Crystal & Symmetry & Case & Method & Remark & Result \\
\hline
face-centered cubic Au(111) on top of hexagonal YSe(0001), fit 2 & - & - & ML-r2SCAN+rVV10 with HSE06 band edges & this method failed a lab check & Schottky barrier height for electrons 1.12 eV \\
Co2N3 & #194 & - & ML-r2SCAN & - & bulk elastic modulus 209 GPa \\
Sr3B2Se6 & C2/c & - & ML-r2SCAN+rVV10 & - & average electron effective mass 1.44 m0 \\
Y-Si-O-N glass (cation ratio Y:Si = 77:23, N/(N+O) = 0.2) & - & - & ML-HSE06 & a learned potential made the glass & estimated band gap including tail states 4.04 eV \\
rhombohedral RbLuSe2(10-11)/P-AuBr(001) heterointerface & - & - & ML-r2SCAN+rVV10 with HSE06 band edges & - & valence band offset of RbLuSe2 with respect to AuBr 0.69 eV \\
Y2ZnO4(411) surface & #227 & - & ML-r2SCAN & - & r²SCAN ΔE_ads(H) -0.13 eV \\
tetragonal TaTe4(100)/monoclinic Mg3P2O8(011) interface, fit 2 & - & - & ML-r2SCAN+rVV10 & this method failed a lab check & work of separation 0.27 J m⁻² \\
Al2K3As3 & #11 & Ba_{K} & ML-r2SCAN+rVV10 with HSE06 band edges & further charges may be stable & ε(+1/0) − E_v 2.00 eV \\